Tm2Ti2O5S2 (I4/mmm) (at T = 300 K) was studied in ML-r²SCAN, where its κ-weighted median phonon relaxation time equals 10.5 ps.
Within ML-r2SCAN+U, Eu2Ni3Te2O12 (P-1) (at T = 300 K) is found to have a κ-weighted median phonon relaxation time of 13.2 ps.
ZnFeMoO4 (P4122) (at 300 K) was studied in ML-r2SCAN+U, where its κ-weighted median phonon relaxation time equals 39.5 ps.
Within ML-r2SCAN+rVV10, InS (C2/m) (at T = 300 K) is found to have a κ-weighted median phonon relaxation time of 23.1 ps.
Within ML-r²SCAN, RbCuBe3F9 (P-6c2) (at T = 300 K) is found to have a κ-weighted median phonon relaxation time of 1.47 ps.
Hf2ON2 (I4/mmm) (at 300 K) was studied in ML-r²SCAN, where its κ-weighted median phonon relaxation time equals 33.9 ps.
Within ML-r2SCAN+U, In3CrF6 (Pmn2_1) (at T = 300 K) is found to have a κ-weighted median phonon relaxation time of 2.66 ps.
K3NpF6 (P2_1/c) (at T = 300 K) was studied in ML-r2SCAN+U, where its κ-weighted median phonon relaxation time equals 4.7 ps.
Within ML-r²SCAN, Rb3Li2I5 (Cmcm) (at T = 300 K) is found to have a κ-weighted median phonon relaxation time of 4.9 ps.
Ga2Se3S (P-3m1) (at T = 300 K) was studied in ML-r²SCAN, where its κ-weighted median phonon relaxation time equals 9.4 ps.
Within ML-r2SCAN+U, Ac2MnPtO6 (P2_1/c) (at T = 300 K) is found to have a κ-weighted median phonon relaxation time of 14.3 ps.
Within ML-r²SCAN, SrCa(O2)(OH)2 (C2/m) (at T = 300 K) is found to have a κ-weighted median phonon relaxation time of 3.46 ps.
NiInS2 (I2_12_12_1) (at T = 300 K) was studied in ML-r²SCAN, where its κ-weighted median phonon relaxation time equals 14.7 ps.
Na2Be2Si3As3P3 (P1) (at 300 K) was studied in ML-r2SCAN+rVV10, where its κ-weighted median phonon relaxation time equals 9.5 ps.
Ba4TeSeS2 (P-6m2) (at T = 300 K) was studied in ML-r2SCAN+rVV10, where its κ-weighted median phonon relaxation time equals 14.2 ps.
RbGeScSe3 (Cmcm) (at T = 300 K) was studied in ML-r2SCAN+rVV10, where its κ-weighted median phonon relaxation time equals 5.3 ps.
Within ML-r2SCAN+U, BaCa3V4Cu2O16 (P-1) (at T = 300 K) is found to have a κ-weighted median phonon relaxation time of 5.4 ps.
Ba4MgCd3P6 (P2_1/m) (at T = 300 K) was studied in ML-r2SCAN+rVV10, where its κ-weighted median phonon relaxation time equals 16.6 ps.
Within ML-r2SCAN+rVV10, CdIn2Sb2Te7 (P2_12_12_1) (at T = 300 K) is found to have a κ-weighted median phonon relaxation time of 13.8 ps.
Within ML-r²SCAN, KPr2OsO6 (P2_1/c) (at T = 300 K) is found to have a κ-weighted median phonon relaxation time of 10.5 ps.
Cs2YScCo2Se6 (P2_1) (at T = 300 K) was studied in ML-r2SCAN+rVV10, where its κ-weighted median phonon relaxation time equals 8.3 ps.
Lu2ZrO5 (P2_1/c) (at T = 300 K) was studied in ML-r2SCAN+U, where its κ-weighted median phonon relaxation time equals 12.7 ps.
MgZn4Te5 (P3m1) (at T = 300 K) was studied in ML-r2SCAN+rVV10, where its κ-weighted median phonon relaxation time equals 95 ps.
Within ML-r2SCAN+rVV10, Sr2Th3S8 (C2/m) (at T = 300 K) is found to have a κ-weighted median phonon relaxation time of 27.6 ps.
Ra2Al4SbP4 (Pbcn) (at T = 300 K) was studied in ML-r2SCAN+rVV10, where its κ-weighted median phonon relaxation time equals 23.0 ps.
Cs2KBSb2 (C2/m) (at 300 K) was studied in ML-r2SCAN+rVV10, where its κ-weighted median phonon relaxation time equals 5.9 ps.
SmOI (P4/nmm) (at T = 300 K) was studied in ML-r2SCAN+rVV10, where its κ-weighted median phonon relaxation time equals 9.8 ps.
CuMn2SnO6 (R3) (at T = 300 K) was studied in ML-r2SCAN+U, where its κ-weighted median phonon relaxation time equals 10.2 ps.
Within ML-r²SCAN, MgGaF5 (P-1) (at T = 300 K) is found to have a κ-weighted median phonon relaxation time of 4.4 ps.
Zn3OS2 (Cc) (at 300 K) was studied in ML-r2SCAN+rVV10, where its κ-weighted median phonon relaxation time equals 61 ps.
Within ML-r²SCAN, Sm2Si2O7 (P1) (at 300 K) is found to have a κ-weighted median phonon relaxation time of 6.4 ps.
Within ML-r²SCAN, CsCuGaF6 (P2_1/c) (at T = 300 K) is found to have a κ-weighted median phonon relaxation time of 2.71 ps.